According to ML-r2SCAN meta-GGA, Re in Ni at 800 K has a grain boundary segregation free energy of -0.16 eV. According to ML-r²SCAN with HSE06 band edges, the V_La defect in LaSbO4 (I41/a, No. 88) (at the allowed chemical potentials that minimize its formation energy) (remark: further charges may be stable) has a ΔH_f (E_F = E_VBM + E_g/2) of 3.80 eV. According to ML-HSE06 + spin-orbit coupling, the germanium/AlxGa1−xAs (x = 0.875) heterojunction, (001) orientation, at the in-plane lattice constant of InP (remark: this method failed a lab check) has a ΔE_c (Al0.875Ga0.125As relative to Ge) of 0.39 eV. According to ML-r2SCAN meta-GGA, a neutral N vacancy in Zr4CoN2 (Cmcm) (N-rich) has an E_form of 4.26 eV. At the ML-r2SCAN meta-GGA level, largely disordered Sc3Os on amorphous Al2O3 with 4.5 O/nm² between them (remark: a learned potential made the glass; this method failed a lab check) shows an effective metal work function of 3.29 eV. At the ML-HSE06 + spin-orbit coupling level, the aluminum arsenide/indium phosphide heterojunction, (001) orientation, at the in-plane lattice constant of In0.25Al0.75Sb (remark: this method failed a lab check) shows a ΔE_v (AlAs relative to InP) of 0.07 eV. At the ML-r²SCAN+U level, K2Mn(SO4)2·2H2O (P21/c, No. 14) (remark: without LO-TO splitting) shows a highest phonon wavenumber at q = 0 (without LO–TO splitting) of 3531 1/cm. At the ML-HSE06 hybrid DFT level, S on Cd's site in Cd9Hg6Te10S5 (Pc) (remark: further charges may be stable) shows an E(+1/0) - E_VBM of 0.20 eV. According to ML-r2SCAN meta-GGA, La3Pd4Sb4 (Immm, No. 71) has an E_form of -1.08 eV atom⁻¹. According to ML-RPBE, the (110) facet of BaZnPt2 (Fm-3m, No. 225) has a carbon adsorption energy calculated with the RPBE functional of 3.02 eV. According to ML-r²SCAN with HSE06 band edges, Er2Pt on SiGe(001) (remark: this method failed a lab check; 4f levels left out) has an electron injection barrier of 0.32 eV. According to ML-r²SCAN+rVV10, amorphous Bi2O3-SiO2-HfO2 (molar ratio 52.7:33.6:13.7) (remark: a learned potential made the glass) has an elastic modulus of 54 GPa.